Mo3InC (space group No. 221), neutral carbon vacancy, C-rich
functional: ML-DFT (PBEsol)
defect formation enthalpy ΔHf: 0.70 eV

KTaO3/LaGa0.25Sc0.75O3, strained to SrTiO3 (001)
functional: an ML model of a dielectric-dependent hybrid with spin–orbit coupling
remark: this method failed a lab check
ΔEv (KTaO3 relative to LaGa0.25Sc0.75O3): -0.26 eV

Hf8Zr4Mn3Fe18Cu3 (space group No. 123)
functional: ML-r2SCAN meta-GGA
formation enthalpy: -0.04 eV atom⁻¹

non-crystalline Si–O–H (85 at.% Si, 7 at.% O and 8 at.% H, 2.171 g/cm3)
functional: ML-r2SCAN+rVV10
remark: a learned potential made the glass
formation energy relative to the pure elements: -0.04 eV atom⁻¹

Mo3Si on GaN(10-10)
functional: ML-r2SCAN with HSE06 band edges
remark: this method failed a lab check
Ec − EF at the interface: 0.90 eV

Sr6In5Al (space group Cmmm)
functional: ML-r2SCAN meta-GGA
Drude plasma frequency: 4.81 eV

a-Al2O3–Ru3Ti interface
functional: ML-r2SCAN meta-GGA
remark: a learned potential made the glass; this method failed a lab check
eWF: 4.33 eV

C9Cl16In9NO (space group No. 2)
functional: ML-r2SCAN+rVV10
hole effective mass: 4.3 m_e

Cs3NdF6 (space group No. 139)
functional: ML-r2SCAN meta-GGA
high-frequency dielectric constant ε∞ (r2SCAN): 2.12

Ca2IrZnC(001) slab (space group No. 123)
functional: ML-r2SCAN meta-GGA
work function φ: 3.24 eV

HfCoIrZn (space group No. 216)
functional: ML-r2SCAN, from the Fermi surface
mean plasma energy ħω_p: 2.97 eV

amorphous Al33In23Sn23Nb21 oxide
functional: ML-r2SCAN with HSE06's shift
remark: a learned potential made the glass; this method failed a lab check
estimated optical gap E_opt from Tauc extrapolation: 3.87 eV